Estimates, from a fitted model

Columns: ML-estimated volume per atom [Å^3]; ML-estimated bulk modulus [GPa]; ML-estimated characteristic Debye temperature [K]
LaSi3Cl2, 23, 54, 310
AuB2Cu2, 11.0, 164, 330
KIBr4, 36, 10.6, 110
Ti2Zn2Na2O7, 12.3, 88, 450
RbIF2, 24, 17.5, 150
Sn2Nb3La7O14, 16.3, 107, 330
BaPrSn2Te6, 34, 33.1, 160
Fe2Cs2S3O12, 15.3, 36.8, 320
Co3.6Cr0.4N, 10.2, 222, 440
GdCu2B2 (I4/mmm, tetragonal), 12.9, 124, 390
AlFe6K3P8Sr3, 21, 52, 320
CsPt, 35, 25.3, 110
Tl26Si3Se19, 30, 20.1, 110
ZrNiSi2, 14.8, 150, 520
Ta3Ti4H5Br3O17, 13.6, 53, 330
NaErW2O8, 12.4, 117, 330
In2SrB2O7, 11.9, 113, 410
Mg2Ba2P2H12O15, 9.8, 48.0, 430
Sr4NaB3O9, 13.0, 73, 410
FMo6Br13, 28, 14.7, 130
Si0.99Os0.01, 19.9, 98, 610
Hg4Ba (C2/m, monoclinic), 27, 32.7, 120
Ba3Er2Br2O5, 21, 64, 260
Ca6Nb2SnO13, 12.8, 127, 520
Sn2SbS1.7Se0.3I3 (Cmcm, orthorhombic), 33, 20.9, 150
Ba2NaScO4, 16.9, 85, 360
CdBe4SiTeSe6, 21, 62, 290
La6AlBr10, 34, 27.7, 170
V2Nd2O7, 12.0, 170, 480
H10SC3N, 9.3, 9.7, 270
ZrGe1.75Ga0.25Ir, 16.5, 167, 330
LiCs6C2S2NO4, 26, 19.1, 150